ML-r2SCAN+rVV10 gives a hexagonal LaCu2 (0001)/tetragonal ZrO2 (001) junction (remark: this method failed a lab check) a separation work of 1.55 J/m².

ML-r2SCAN+rVV10 predicts that a C15 PrMg2 (100)/cubic ZnS (110) junction (remark: this method failed a lab check) has a separation work of 1.59 J/m².

ML-r2SCAN+rVV10 gives an orthorhombic PtSi (011)/rock-salt MgO (100) junction (remark: this method failed a lab check) a separation work of 0.97 J/m².

ML-r2SCAN+rVV10 predicts that a post-perovskite CaPtO3 (011)/hexagonal ZnS (10-10) [4H polytype] junction (remark: this method failed a lab check) has a separation work of 1.33 J/m².

ML-r2SCAN+rVV10 predicts that R-3 La4Ti3O12(0001) on F-43m InSb(110) (remark: this method failed a lab check) has a separation work of 0.42 J/m².

ML-r2SCAN+rVV10 gives F-43m TaRuSb(110) on Pnnm Zr2Se(100) (remark: this method failed a lab check) a separation work of 2.63 J/m².

ML-r2SCAN+rVV10 gives a cubic CaS (100)/δ-Ni2Si (100) junction (remark: this method failed a lab check) a separation work of 1.59 J/m².

ML-r2SCAN+rVV10 predicts that a fcc Pt (100)/wurtz-stannite Cu2ZnSiS4 (010) junction (remark: this method failed a lab check) has a separation work of 1.69 J/m².

ML-r2SCAN+rVV10 predicts that a delafossite PtCoO2 (01-12)/rhombohedral KErS2 (10-14) junction (remark: this method failed a lab check) has a separation work of 1.01 J/m².

ML-r2SCAN+rVV10 gives a fcc Pt (111)/tetragonal SnO2 (110) junction, coincidence cell 2 (remark: this method failed a lab check) a separation work of 1.59 J/m².

ML-r2SCAN+rVV10 gives a trigonal HfS2 (0001)/tetragonal YSi2 (103) junction, coincidence cell 4 (remark: this method failed a lab check) a separation work of 0.47 J/m².

ML-r2SCAN+rVV10 predicts that R-3m Bi2Te3(0001) on Fd-3m Ge(111) (remark: this method failed a lab check) has a separation work of 0.74 J/m².

ML-r2SCAN+rVV10 predicts that an orthorhombic BaSi2O5 (100)/cubic InP (111)A junction (remark: this method failed a lab check) has a separation work of 0.56 J/m².

ML-r2SCAN+rVV10 gives a cubic TiN (100)/monoclinic ZnV2O6 (10-1) junction (remark: this method failed a lab check) a separation work of 1.54 J/m².

ML-r2SCAN+rVV10 gives a hexagonal Ti2AlC (0001)/tetragonal MnF2 (100) junction (remark: this method failed a lab check) a separation work of 2.73 J/m².

ML-r2SCAN+rVV10 gives a monoclinic Pt5Se4 (001)/rhombohedral SrZrN2 (10-14) junction (remark: this method failed a lab check) a separation work of 1.14 J/m².

ML-r2SCAN+rVV10 predicts that Fm-3m LiCl(100) on P63mc AlN(10-10), fit 3 (remark: this method failed a lab check) has a separation work of 0.84 J/m².

ML-r2SCAN+rVV10 predicts that a hexagonal Hf (0001)/tetragonal Ba3SiO5 (112) junction (remark: this method failed a lab check) has a separation work of 1.04 J/m².

ML-r2SCAN+rVV10 gives a fcc Pd (110)/sillenite Bi12GeO20 (110) junction (remark: this method failed a lab check) a separation work of 1.38 J/m².

ML-r2SCAN+rVV10 predicts that a C15 NdMg2 (110)/tetragonal CuGaSe2 (110) junction (remark: this method failed a lab check) has a separation work of 1.93 J/m².

ML-r2SCAN+rVV10 gives an orthorhombic FeSe2 (010)/tetragonal KInTe2 (110) junction (remark: this method failed a lab check) a separation work of 0.36 J/m².

ML-r2SCAN+rVV10 gives an aragonite-type LaBO3 (101)/orthorhombic SiS2 (010) junction (remark: this method failed a lab check) a separation work of 0.33 J/m².

ML-r2SCAN+rVV10 gives a perovskite CaSnO3 (100)/cubic CoSi2 (111) junction (remark: this method failed a lab check) a separation work of 2.34 J/m².

ML-r2SCAN+rVV10 predicts that an orthorhombic ZnGeN2 (100)/tetragonal SnO2 (110) junction (remark: this method failed a lab check) has a separation work of 1.61 J/m².